Estimates, from a fitted model

For each compound: ML-estimated thermal conductivity [W/(m K)]; ML-estimated formation enthalpy [eV per atom]
Ge3 K2 1.38 -0.23
Co1 Mg2 S4 2.57 -1.10
Ca₂.₈₈Ba₀.₀₇₂Fe₀.₀₁₈Mn₀.₀₃Al₂Ge₃O₁₂ 5.4 -2.90
As1 Eu1 Li1 2.83 -1.20
Ge1 Si1 Te3 1.31 -0.16
Eu3InAs3 1.32 -1.19
beryllium carbonate 9.2 -2.16
MgS₀.₉₂Se₀.₀₈ 4.31 -1.72
P4 Pt1 Si3 10.3 -0.45
In1 Se3 Si1 1.32 -0.59
Al1 Mg3 Na2 Sb5 Zn2 1.34 -0.41
Ag3 Se4 V1 0.75 -0.34
AsOZr 4.78 -2.25
Sc4PO2 7.8 -2.41
Hf1 Li1 O3 Rb1 1.81 -2.92
Cl1 Cs4 Fe3 I12 0.51 -1.03
Dy3Al5O12 (space group Ia-3d) 9.2 -3.66
S3 Sc1 Tl1 1.41 -1.21
GaSb₀.₈P₀.₂ 7.3 -0.27
Br9 Cs3 Eu2 0.70 -2.07
Na₂Ir₀.₈₅Ru₀.₁₅O₃ 3.26 -1.44
NaF0.1Cl0.9 4.21 -2.17
B2 Mn2 S2 Se3 3.53 -0.61
Be2 Ge1 P4 Sn1 (space group No. 82) 21.3 -0.30
NaEuMo2O8 2.98 -2.51
Cr1.03S4CuSn0.97 1.30 -0.66
Cl7 K1 Sn3 0.56 -1.32
V₀.₅₂Cr₀.₄₈B₂ 47.0 -0.59
Cu₀.₁₈Hf₀.₉Zr₀.₁Se₂ 1.13 -1.36
Rb3AsSe3 0.67 -1.06
Si3P4 12.0 -0.23
Ca0.85Cd0.15F2 3.25 -3.95